Machine-learning estimates, not calculations

R-3c Zr3O(0001) on Im-3m Na(111) by ML-r2SCAN+rVV10 => work of separation 1.32 J m-2
R-3m Sr2NI(10-14) on P4_2/mnm Bi2MgO6(101) by ML-r2SCAN+rVV10 => work of separation 2.15 J m-2
P-3m1 PtSe2(0001) on Fm-3m NdTe(100) by ML-r2SCAN+rVV10 => work of separation 0.93 J m-2
Fm-3m Co2MnAl(100) on I4/mcm Zr2Si(001) by ML-r2SCAN+rVV10 => work of separation 4.32 J m-2
P6_3/mmc Nb2AlC(0001) on Pbam Bi2Al4O9(100) by ML-r2SCAN+rVV10 (remark: this method failed a lab check: work of separation) => work of separation 0.89 J m-2
Pbcn V2C(010) on Pnma PdGe(101) by ML-r2SCAN+rVV10 => work of separation 3.27 J m-2
Cmcm Fe3Al2Si4(010) on F-43m CdS(110) by ML-r2SCAN+rVV10 (remark: this method failed a lab check: work of separation) => work of separation 1.66 J m-2
Fm-3m Pt(111) on Pm-3m ScPt3(111) by ML-r2SCAN+rVV10 => work of separation 4.48 J m-2
Pm-3m PaIr3(110) on P4/nmm LaCuOSe(102) by ML-r2SCAN+rVV10 (remark: this method failed a lab check: work of separation) => work of separation 2.12 J m-2
P-3m1 ZrTe2(0001) on P6_3/m Ti3Se4(10-10) by ML-r2SCAN+rVV10 => work of separation 0.88 J m-2
Pbcn Rh2S3(100) on Pm-3m CsPbBr3(100) by ML-r2SCAN+rVV10 => work of separation 0.63 J m-2
P-6m2 TaN(10-10) on Fm-3m Ag(110) by ML-r2SCAN+rVV10 => work of separation 1.53 J m-2
P4/mmm MnPd(110) on P6_3/mmc Ru(10-11) by ML-r2SCAN+rVV10 => work of separation 4.14 J m-2
P-6m2 ZrTe(11-20) on P-62m Pd2Si(0001) by ML-r2SCAN+rVV10 => work of separation 2.28 J m-2
P6_3/mmc Ho(10-10) on I-42d CaGeN2(110) by ML-r2SCAN+rVV10 (remark: this method failed a lab check: work of separation) => work of separation 2.7 J m-2
Fm-3m Au(111) on Pna2_1 ZnCl2(100) by ML-r2SCAN+rVV10 (remark: this method failed a lab check: work of separation) => work of separation 0.72 J m-2
P4/mbm Nb3B2(100) on P6_3/mmc NiSb(10-10) by ML-r2SCAN+rVV10 => work of separation 3.14 J m-2
Pm-3m YB6(110) on Cmcm YSi(010) by ML-r2SCAN+rVV10 => work of separation 2.81 J m-2
Fm-3m Au(111) on R-3c AlF3(10-14) by ML-r2SCAN+rVV10 (remark: this method failed a lab check: work of separation) => work of separation 0.34 J m-2
P-62m Pd2Si(10-10) on Cmcm Hf3AlN(021) by ML-r2SCAN+rVV10 => work of separation 3.99 J m-2
I4/mmm In(110) on Pnma TiSi(001) by ML-r2SCAN+rVV10 => work of separation 1.69 J m-2
Bi(0001)/WSi-terminated W5Si3(110) interface by ML-r2SCAN+rVV10 (remark: this method has passed no lab check, and failed one on pairs that react) => work of separation 2.1 J m-2
P4_2/mnm V8N(100) on I-4 Ni3P(100) by ML-r2SCAN+rVV10 => work of separation 5.21 J m-2
Nb(110) on TeO2(101) (paratellurite structure) by ML-r2SCAN+rVV10 (remark: this method failed a lab check: a work of adhesion's change between two substrates) => work of separation 3.51 J m-2